A fitted model's guesses for real and hypothetical materials

## magnesium silver aluminum germanide Mg2Ag5Al4Ge (Amm2)
ML-DFT-r2SCAN results
reflectance at the dip: 66.8 %

## intermetallic CaCuNi (Pnma)
ML-DFT-r2SCAN results
reflectance at the dip: 51.8 %

## intermetallic La13Au2 (P-1)
ML-DFT-r2SCAN results
reflectance at the dip: 65.2 %

## intermetallic Sr2CuAl (R3m)
ML-r2SCAN+rVV10 results
reflectance at the dip: 46.4 %

## Cu10Hg2In3Sm2Zn (Cm)
ML-DFT-r2SCAN results
reflectance at the dip: 54.6 %

## hafnium silver germanide HfAg3Ge2 (P63/mmc)
ML-DFT-r2SCAN results
reflectance at the dip: 50.1 %

## manganese aluminum iron fluoride Mn2Al2FeF (Pmc21)
ML-DFT-r2SCAN results
reflectance at the dip: 45.0 %

## intermetallic Sr3Ga2Sn4 (C2/m)
ML-DFT-r2SCAN results
reflectance at the dip: 48.0 %

## Ca3Zn2In9 (Immm)
ML-DFT-r2SCAN results
reflectance at the dip: 65.2 %

## intermetallic Sc4PdAg3 (P4/mmm)
ML-DFT-r2SCAN results
reflectance at the dip: 28.6 %

## lanthanum manganese silicide La2Mn8Si7 (Pmm2)
ML-DFT-r2SCAN results
reflectance at the dip: 44.8 %

## Mo5Os2Sb10Ti (P3m1)
ML-DFT-r2SCAN results
reflectance at the dip: 47.3 %

## MgCu2P2 (P6/mmm)
ML-DFT-r2SCAN results
reflectance at the dip: 21.4 %

## BRh2SiTi (P4/mmm)
ML-DFT-r2SCAN results
reflectance at the dip: 44.7 %

## Ta3Cr8Ga (P3m1)
ML-DFT-r2SCAN results
reflectance at the dip: 57.4 %

## intermetallic Ag2LuAl (P4/nmm)
ML-DFT-r2SCAN results
reflectance at the dip: 54.9 %

## intermetallic CaIrAl6 (P4/mmm)
ML-DFT-r2SCAN results
reflectance at the dip: 46.7 %

## intermetallic Mn3Ni21Pd8 (P2/m)
ML-DFT-r2SCAN results
reflectance at the dip: 59.4 %

## titanium zinc molybdenum carbide Ti4Zn4Mo4C3 (P1)
ML-DFT-r2SCAN results
reflectance at the dip: 48.7 %

## cobalt gallium germanide Co4Ga3Ge (I4/mmm)
ML-DFT-r2SCAN results
reflectance at the dip: 40.4 %

## SmRu2Si2 (I4/mmm)
ML-DFT-r2SCAN results
reflectance at the dip: 38.0 %

## calcium barium silicide Ca2BaSi4 (Immm)
ML-DFT-r2SCAN results
reflectance at the dip: 26.3 %

## nickel gold silicide Ni5AuSi6 (Cmmm)
ML-DFT-r2SCAN results
reflectance at the dip: 48.0 %

## intermetallic V6RuIr (Amm2)
ML-DFT-r2SCAN results
reflectance at the dip: 57.7 %